Properties predicted by machine learning for known or invented materials:

Calculations on Cd2SbI (R-3m) with ML-r2SCAN+rVV10 yield an effective mass of holes of 0.48 m_e.
With ML-r2SCAN+rVV10, we obtain for PClF4 (Cmcm) an effective mass of holes of 7.3 m_e.
Calculations on MnTaSbO6 (P-31c) with ML-r2SCAN+U yield an effective mass of holes of 5.8 m_e.
With ML-DFT (r2SCAN), we obtain for Ba2BiO4 (C2) an effective mass of holes of 0.66 m_e.
Calculations on BaHfN2 (P4/nmm) with ML-DFT (r2SCAN) yield an effective mass of holes of 0.78 m_e.
With ML-r2SCAN+rVV10, we obtain for NaRb(NH2)2 (Pm) an effective mass of holes of 2.60 m_e.
Calculations on C12H8Ca2Te6 (P21/c) with ML-r2SCAN+rVV10 yield an effective mass of holes of 1.23 m_e.
Calculations on Rb7CaY2B15O30 (R32) with ML-DFT (r2SCAN) yield an effective mass of holes of 4.8 m_e.
Calculations on FrRbCd2SbCl11 (P-43n) with ML-r2SCAN+rVV10 yield an effective mass of holes of 3.6 m_e.
Calculations on BiNiO2F (C2) with ML-r2SCAN+rVV10 yield an effective mass of holes of 3.3 m_e.
With ML-DFT (r2SCAN), we obtain for FeAl2SeS3 (P1) an effective mass of holes of 11.6 m_e.
Calculations on Sn2BiNbO6 (P21/m) with ML-r2SCAN+U yield an effective mass of holes of 1.56 m_e.
With ML-DFT (r2SCAN), we obtain for Li7AgB14Sb7RuO45 (P-1) an effective mass of holes of 16.4 m_e.
Calculations on ZnAlSbTe (Pmn21) with ML-DFT (r2SCAN) yield an effective mass of holes of 0.40 m_e.
Calculations on InS3 (P1) with ML-r2SCAN+rVV10 yield an effective mass of holes of 2.36 m_e.
With ML-DFT (r2SCAN), we obtain for KNaBeH4 (P63) an effective mass of holes of 3.4 m_e.
Calculations on Na5Ac15Zn4Co6O45 (P-1) with ML-DFT (r2SCAN) yield an effective mass of holes of 4.0 m_e.
With ML-r2SCAN+rVV10, we obtain for C9H11BrO4Se (P21) an effective mass of holes of 6.3 m_e.
With ML-r2SCAN+rVV10, we obtain for C19H13NO2 (P21) an effective mass of holes of 8.4 m_e.
Calculations on PbVO3(OH) (Pc) with ML-r2SCAN+rVV10 yield an effective mass of holes of 2.20 m_e.
Calculations on Ca6NbO8 (Cmmm) with ML-DFT (r2SCAN) yield an effective mass of holes of 5.6 m_e.
Calculations on warwickite MgGaO(BO3) with ML-r2SCAN+rVV10 yield an effective mass of holes of 3.15 m_e.
With ML-r2SCAN+rVV10, we obtain for K14Cu3Ag7I24 (P-1) an effective mass of holes of 6.3 m_e.
With ML-DFT (r2SCAN), we obtain for KInCr2O8 (C2/m) an effective mass of holes of 3.07 m_e.